Estimated by a model fitted to DFT

compound; functional; remark; interfacial work of separation [J m⁻²]
HfRu(110) [Pm-3m] on top of CdF2(110) [Fm-3m]; estimated r²SCAN+rVV10; this method failed a lab check: work of separation; 2.52
InBi(001) [P4/nmm] on top of TiGe2(111) [Fddd]; estimated r²SCAN+rVV10; -; 0.69
BaTiO3(110) [P4mm] on top of Ba3As14(010) [P2_1/c]; estimated r²SCAN+rVV10; -; 0.7
Cu3Sn(100) [Pmmn] on top of YIr2(111) [Fd-3m]; estimated r²SCAN+rVV10; -; 3.28